# Approximate values from a learned model for real and hypothetical materials (not simulated directly)

When Li at the Cd position in SnCdP₂ (No. 122) (at the chemical potential limit most favorable to the defect) is calculated with ML-r²SCAN+rVV10 with HSE06 band edges (remark: further charges may be stable), the formation energy (charge 0, Fermi level at VBM) is 1.14 eV. We ran ML-r²SCAN on HfRh2 (Fd-3m) and found that its abs. cross section per particle volume (small sphere in water, 700–1350 nm) is 3.10 μm²/μm³. We ran ML-r²SCAN on CdMgOTe (P3m1) and found that its magnetization M is 0.000 Bohr magnetons per atom. We ran ML-r²SCAN on Au4InGe (F-43m) and found that its reflectivity for light of wavelength 450 nm is 62.7 %. When ZrTi₅N₆ (No. 12) is calculated with ML-r²SCAN, the RMS Fermi velocity is 6.64 ×10⁵ m/s. When CaRh2In (Fm-3m) is calculated with ML-GGA-PBEsol, the magnetization M is 0.000 Bohr magnetons per atom. When MgSr₄Te₅ (No. 166) is calculated with ML-HSE06, the electronic polarizability α_e is 50.9 Å³ per formula unit. When Ni₃Te₄Rh₂O₆ (No. 160) is calculated with ML-r²SCAN, the interband ε_2 at 3 eV is 7.11.